Predictions of a model fitted to DFT for possibly hypothetical materials

* monoclinic CrMg5S6 (C2/m, No. 12): ML-DFT (r2SCAN) electron band mass 4.2 m_e
* rhombohedral SnPt6Hf (R-3m, No. 166): ML-DFT (r2SCAN) G 79 GPa
* TiSm2Si (Fm-3m), (210) surface: ML-DFT (r2SCAN) work function φ 3.03 eV
* trigonal IrRuNiV (P-3m1, No. 164): ML-DFT (r2SCAN) compression modulus 291 GPa
* monoclinic FeYO2Se (P21/m, No. 11), iridium substituting for iron (IrFe), at the defect's most favorable μ limit: ML-r2SCAN with HSE06 band edges (remark: further charges may be stable) defect formation energy with EF halfway between the VBM and CBM 1.59 eV
* hexagonal NbYB4 (P6/mmm, No. 191), (11-24) face: ML-DFT (PBEsol) work function φ 3.56 eV
* monoclinic MoCaO4 (P2/c, No. 13), molybdenum interstitial (Mo(i)): ML-hybrid DFT (HSE06) (remark: further charges may be stable) (+/0) level relative to the valence band maximum 3.40 eV
* Pb3O4 (100)/Cu2ZnGeSe4 (001): ML-r2SCAN+rVV10 with HSE06 band edges band offset VBM(Pb3O4) − VBM(Cu2ZnGeSe4) -1.34 eV
* hexagonal UCsSe2F (P63, No. 173): ML-r2SCAN+rVV10 ΔHf -2.24 eV per atom
* amorphous Nb62Co38 oxide: ML-r2SCAN+rVV10 (remark: a learned potential made the glass) volumetric mass density 4.62 g cm⁻³
* amorphous Al56Si44 oxynitride with 39% N: ML-DFT (r2SCAN) (remark: a learned potential made the glass) formation energy per atom -2.23 eV per atom
* monoclinic C12H18Br2 (P21/c, No. 14): ML-r2SCAN+rVV10 electron band mass 2.9 m_e